Estimated by a model fitted to DFT

When the complex formed by substitutional iodine on the oxygen site and an interstitial hydrogen atom in β-gallium(III) oxide (#12) is calculated with estimated hybrid DFT (HSE06), the association energy (positive if bound) for (I<sub>O</sub>-H<sub>i</sub>)<sup>••••</sup> formed from I<sub>O</sub><sup>•••</sup> + H<sub>i</sub><sup>•</sup> is -0.76 eV. When the complex formed by substitutional carbon on the oxygen site and substitutional chlorine on the oxygen site in hexagonal lanthana is calculated with ML-hybrid DFT (HSE06), the association energy (positive if bound) for (C<sub>O</sub>-Cl<sub>O</sub>)<sup>•••</sup> formed from C<sub>O</sub><sup>••</sup> + Cl<sub>O</sub><sup>•</sup> is 0.24 eV. When the complex formed by substitutional rhenium on the zirconium site and substitutional yttrium on the zirconium site in ordered Hf<sub>0.5</sub>Zr<sub>0.5</sub>O<sub>2</sub> (#7) (an ordered alloy) is calculated with ML-hybrid DFT (HSE06), the association energy (positive if bound) for (Re<sub>Zr</sub>-Y<sub>Zr</sub>)<sup>•</sup> formed from Re<sub>Zr</sub><sup>••</sup> + Y<sub>Zr</sub>′ is 0.39 eV. When the complex formed by a vacancy on the zirconium sublattice and an interstitial manganese atom in monoclinic zirconium dioxide (#14) is calculated with estimated hybrid DFT (HSE06), the association energy (positive if bound) for (V<sub>Zr</sub>-Mn<sub>i</sub>)<sup>••</sup> formed from V<sub>Zr</sub><sup>×</sup> + Mn<sub>i</sub><sup>••</sup> is 3.95 eV. We ran estimated hybrid DFT (HSE06) on the complex formed by substitutional indium on the silicon site and substitutional tellurium on the oxygen site in hafnium orthosilicate (#141) and found that its association energy (positive if bound) for (In<sub>Si</sub>-Te<sub>O</sub>)<sup>•••••</sup> formed from In<sub>Si</sub><sup>•</sup> + Te<sub>O</sub><sup>••••</sup> is 3.11 eV. We ran ML-predicted hybrid DFT (HSE06) on the complex formed by substitutional yttrium on the silicon site and substitutional zirconium on the silicon site in β-silicon nitride and found that its association energy (positive if bound) for (Y<sub>Si</sub>-Zr<sub>Si</sub>)′′ formed from Y<sub>Si</sub>′ + Zr<sub>Si</sub>′ is -0.31 eV. We ran estimated hybrid DFT (HSE06) on the complex formed by substitutional beryllium on the scandium site and substitutional molybdenum on the scandium site in cubic scandia and found that its association energy (positive if bound) for neutral pair from neutral constituents is 3.76 eV. When Ba on B's site next to interstitial Ni in cubic BAs (F-43m) is calculated with surrogate hybrid DFT (HSE06), the association energy (positive if bound) for (Ba<sub>B</sub>-Ni<sub>i</sub>)<sup>•</sup> formed from Ba<sub>B</sub><sup>•</sup> + Ni<sub>i</sub><sup>×</sup> is 0.54 eV. We ran estimated hybrid DFT (HSE06) on the complex formed by substitutional scandium on the silicon site and an interstitial sodium atom in alpha-quartz silicon dioxide (#154) and found that its association energy (positive if bound) for (Sc<sub>Si</sub>-Na<sub>i</sub>)<sup>•</sup> formed from Sc<sub>Si</sub><sup>×</sup> + Na<sub>i</sub><sup>•</sup> is 0.59 eV. When the complex formed by substitutional tin on the indium site and substitutional titanium on the indium site in CuAu-type In<sub>0.5</sub>Ga<sub>0.5</sub>As (an ordered alloy) is calculated with ML-hybrid DFT (HSE06), the association energy (positive if bound) for neutral pair from neutral constituents is -0.27 eV. We ran ML-predicted hybrid DFT (HSE06) on the complex formed by a vacancy on the tungsten sublattice and an interstitial copper atom in tungstenite (tungsten disulphide) (#194) and found that its association energy (positive if bound) for Fermi level at the valence band maximum is 1.17 eV. When La on Cu's site next to Si on O's site in Cu2O (Pn-3m) is calculated with surrogate hybrid DFT (HSE06), the association energy (positive if bound) for neutral pair from neutral constituents is 0.37 eV.